However they are worded, all statements below give machine-learned estimates of the named method's results, not calculations or measurements. Some random noise has been added.

The ML-estimated HSE06 result for the binding energy (neutral pair relative to its separate neutral parts, positive if bound) of Ge with the Hf interstitial sitting right next to Be on the Ge sublattice is about 2.0 eV.
In this work, the cumulative binding energy for a vacancy decorated with one Zn and two B on adjacent substitutional sites in germanium (remark: all defects neutral) at the ML-estimated HSE06 level is 1.2 eV.
Q: What is the ML-estimated HSE06 pair binding energy (neutral charge states, negative if unbound) for the S_i defect paired with Mo substituting for Ge at nearest-neighbour distance in germanium? A: 1.5 eV.
With ML-estimated HSE06, the pair binding energy (neutral charge states, negative if unbound) for the first-neighbour pair formed by Ru on a host lattice site and the Cu_Ge substitutional defect in Ge is about 0.02 eV.
Turning to a vacancy with one As and two Bi on neighbouring lattice sites in germanium, the ML-estimated HSE06 total association energy (energy released when the vacancy and all dopants come together, all species neutral) amounts to 5.18 eV.
In the ML-estimated HSE06 description of SiGe with Mn occupying one Si site sitting right next to substitutional Ga on the Si site, the binding energy (cost of moving the two defects far apart, all species neutral) is 0.7 eV.
For the interstitial binding energy (relative to the existing neutral cluster and a distant neutral interstitial, positive if bound) of Hf at an interstitial site held at a vacancy decorated with four P on adjacent substitutional sites in germanium, ML-estimated HSE06 yields 3.1 eV.
The ML-estimated HSE06 pairing energy (isolated neutral defects minus neutral pair, positive if bound) for Cu at a site normally held by Ge and substitutional La on the Ge site on neighbouring sites in SiGe, ordered as zinc blende (the real alloy is random) is about 1.5 eV.
For Ge containing the W_Ge substitutional defect and Cr occupying one Ge site as nearest neighbours (remark: all defects neutral), we find the ML-estimated HSE06 pair binding energy to be 1.70 eV.
Modelling a single Sr atom replacing Ge next to interstitial S in SiGe, ordered as zinc blende (the real alloy is random) with ML-estimated HSE06, one finds that the defect-pair binding energy (all species neutral, positive for attraction) is 2.5 eV.
Using ML-estimated HSE06, we find that the binding energy (cost of moving the two defects far apart, all species neutral) for silicon containing an extra Li atom between lattice sites and the Ta_Si substitutional defect as nearest neighbours is 1.01 eV.
System: the nearest-neighbour configuration of substitutional Ni and a substitutional B atom in Ge (Fd-3m); functional: ML-estimated HSE06; defect binding energy (pair and separate parts all uncharged, positive means bound): -0.5 eV.
What does ML-estimated HSE06 give for the attachment energy (one extra neutral interstitial joining a neutral cluster, positive if bound) of Si containing the Ru_i defect attached to the GeV cluster? 4.7 eV.
In this work, the neutral-interstitial binding energy for an interstitial Co atom attached to a monovacancy with two B substituted in its first shell in Ge at the ML-estimated HSE06 level is 3.4 eV.
Modelling one Zr atom in an interstitial position added to the vacancy-centred As3V cluster in silicon with ML-estimated HSE06, one finds that the capture energy (drop in energy on adding one neutral interstitial to the neutral cluster) is 2.29 eV.
For the nearest-neighbour pair of an interstitial W atom and a single Cu interstitial in SiGe, ordered as zinc blende (the real alloy is random) (remark: all defects neutral), ML-estimated HSE06 gives the pairwise binding energy as 0.8 eV.
The ML-estimated HSE06 result for the pairwise binding energy of one W atom in place of a host Ge atom immediately neighbouring F substituting for Si in SiGe (F-43m) (remark: all defects neutral) is 2.3 eV.
In the ML-estimated HSE06 description of the nearest-neighbour pair of Co at an interstitial site and the N interstitial in germanium, the binding energy (drop in energy from two distant neutral defects to one neutral pair) is about 2.1 eV.
